Estimated by a model fitted to DFT

Crystal & Theory & Remark & Work of separation [J/m²] \\
\hline
orthorhombic Ca3SiO (001) deposited on cubic CaF2 (110) & ML-r²SCAN+rVV10 & - & 1.3 \\
Ga (010) bonded to ε-TaN-structured TaN (10−11) & ML-r²SCAN+rVV10 & this method has passed no lab check, and failed one on pairs that react & 2.2 \\
cubic Ta3Al2C (110) deposited on cubic HfO2 (110) & ML-r²SCAN+rVV10 & this method failed a lab check: work of separation & 2.4 \\
cubic ScS (100) deposited on orthorhombic Sr2Sn (100) & ML-r²SCAN+rVV10 & this method failed a lab check: work of separation & 0.6 \\
P213 CoSi(110) on I4/mcm Ta5Ge3(110) & ML-r²SCAN+rVV10 & - & 3.8 \\
Pnnm CuSe2(101) on Fm-3m NbC(100) & ML-r²SCAN+rVV10 & - & 1.1 \\
cubic NdSe (100) deposited on trigonal Se (10-10) & ML-r²SCAN+rVV10 & this method failed a lab check: work of separation & 1.5 \\
Cr (110) bonded to Pd2Si (0001) & ML-r²SCAN+rVV10 & this method has passed no lab check, and failed one on pairs that react & 3.3 \\